Estimates from a network trained on simulations (not calculations).

Compound  Symmetry  Method  Colour CIELAB (L*)
YMg3Pd  Pmmn  ML-DFT (r2SCAN)  84.8
BaLaGa₄Ag₁₀Rh₂Au₁₄  P3m1, No. 156  ML-DFT (r2SCAN)  84.5
CaAg9Sn2Ge2Au  I-4m2  ML-DFT (r2SCAN)  82.0
CaInAs  Pnma  ML-DFT (r2SCAN)  72.7
LiPt₂Te₂  R3̄m, No. 166  ML-DFT (r2SCAN)  73.7
Rh₂AuIn  P4/mmm, No. 123  ML-DFT (r2SCAN)  80.1
Zr2ScZn3Pd3Pt3  Pmm2  ML-DFT (r2SCAN)  75.3
La₂Ir₃AuGe₄  P4̄m2, No. 115  ML-DFT (r2SCAN)  72.2